Predictions of a model fitted to DFT

We ran ML-r²SCAN+U on Sr2Ni15AuO22 (strontium nickel gold oxide) [#26] (remark: without LO-TO splitting) and found that its ω_max(Γ) is 679 cm^-1.

When Sr6Ca4Ge5O15 [#2] is calculated with ML-r²SCAN, the hole effective mass is 1.36 mₑ.

We ran ML-r²SCAN on Y2FePt3Si4 [P-4m2] and found that its Drude plasma frequency is 2.76 eV.

We ran ML-r²SCAN+rVV10 on Ba6RuPb4O8 (barium ruthenium lead oxide) [#35] and found that its modulus of elasticity in shear is 27.4 GPa.

We ran ML-r²SCAN on In7Ge3 (indium germanide) [#12] (remark: without LO-TO splitting) and found that its ω_max(Γ) is 169 cm^-1.

We ran ML-r²SCAN+rVV10 with HSE06 band edges on an AgMg(110) coating on YOF(0001) and found that its n-SBH is 1.96 eV.

When Pd(111) on ZrC(001) (rock salt structure) is calculated with ML-r²SCAN+rVV10 (remark: this method failed a lab check), the interface separation energy is 3.24 J m-2.

When an amorphous Zr2P2O7 gate dielectric on GaN is calculated with ML-r²SCAN with hybrid band edges (remark: a learned potential made the glass; this method failed a lab check), the conduction-band edge of the insulator above that of the semiconductor is 2.74 eV.

When an amorphous Nb0.8Y0.2O2.3 gate dielectric on GaN is calculated with ML-r²SCAN with hybrid band edges (remark: a learned potential made the glass; this method failed a lab check), the conduction-band edge of the insulator above that of the semiconductor is 0.94 eV.

We ran ML-RPBE on the (112) facet of ScAlGe2 (scandium aluminum germanide) [#139] and found that its N adsorption energy (RPBE) is -0.29 eV.

When the Nb4Te3C2(001) surface [#63] is calculated with ML-r²SCAN, the E_vac − E_F is 4.60 eV.

When Be7Al2SiB2O15 [#160] (temperature: 300) is calculated with ML-r²SCAN, the direction-averaged phonon thermal conductivity of the isotopically pure crystal at room temperature from the Boltzmann transport equation with r2SCAN is 54 W/(m K).